Approximate values from a learned model:

We ran ML-r2SCAN+rVV10 on ScPa2InCo4S12 (R3, rhombohedral) and found that its hole effective mass mh* is 2.79 mₑ. We ran ML-DFT-r2SCAN on TlCrAs2S7 (P21/c, monoclinic) and found that its hole effective mass mh* is 3.4 mₑ. When K2RuBr2F4 (C2/m, monoclinic) is calculated with ML-DFT-r2SCAN, the hole effective mass mh* is 8.1 mₑ. We ran ML-DFT-r2SCAN on HfZnAsN (P-1, triclinic) and found that its hole effective mass mh* is 0.35 mₑ. We ran ML-DFT-r2SCAN on BaCr2O4 (Pmmn, orthorhombic) and found that its hole effective mass mh* is 6.6 mₑ. We ran ML-DFT-r2SCAN on Ca2Nb2O7 (P-31m) and found that its hole effective mass mh* is 3.8 mₑ. We ran ML-r2SCAN+rVV10 on C8H5AgF2O2 (P21/c, monoclinic) and found that its hole effective mass mh* is 5.7 mₑ. We ran ML-DFT-r2SCAN on AcBN2 (P-1, triclinic) and found that its hole effective mass mh* is 1.70 mₑ. When CoPt(NH3)4(C2O4)2·4H2O (I222, orthorhombic) is calculated with ML-r2SCAN+U+rVV10, the hole effective mass mh* is 16.6 mₑ. We ran ML-r2SCAN+rVV10 on KCdGeP2 (P-1, triclinic) and found that its hole effective mass mh* is 0.94 mₑ. When Li2PbSnCl8 (P-1, triclinic) is calculated with ML-r2SCAN+rVV10, the hole effective mass mh* is 2.31 mₑ. When LiCuSiS3 (Cc) is calculated with ML-r2SCAN+rVV10, the hole effective mass mh* is 1.68 mₑ. When NaSrP3O9 (C2/c, monoclinic) is calculated with ML-DFT-r2SCAN, the hole effective mass mh* is 8.9 mₑ. We ran ML-r2SCAN+rVV10 on Si12H16N6O20Zn (P-1, triclinic) and found that its hole effective mass mh* is 10.7 mₑ. When CsNdZnTe3 (Cmcm, orthorhombic) is calculated with ML-DFT-r2SCAN, the hole effective mass mh* is 0.50 mₑ. When MgZr2O5 (Cmcm, orthorhombic) is calculated with ML-DFT-r2SCAN, the hole effective mass mh* is 2.26 mₑ.